Surrogate-model predictions

{"compound": "Fd-3m LaRh2(111) on I4/mmm Rb2CaH4(001)", "method": "estimated r²SCAN+rVV10", "remark": "this method failed a lab check: work of separation", "work of interfacial separation [J m-2]": 0.89}
{"compound": "monoclinic Bi₂O₃ (010)/rhombohedral CuInO₂ (011̄2) interface", "method": "estimated r²SCAN+rVV10", "work of interfacial separation [J m-2]": 0.56}
{"compound": "cubic Ir (100)/tetragonal Sr₂Nb₅O₉ (001) interface", "method": "estimated r²SCAN+rVV10", "work of interfacial separation [J m-2]": 2.58}
{"compound": "tetragonal Bi₂O₂Se (103)/antifluorite Na₂O (110) interface", "method": "estimated r²SCAN+rVV10", "work of interfacial separation [J m-2]": 0.99}